Machine-learning estimates, not calculations

HfO2, Cu in interstitial configuration, q = -1, polar orthorhombic / ML-predicted r2SCAN / migration energy: 1.17 eV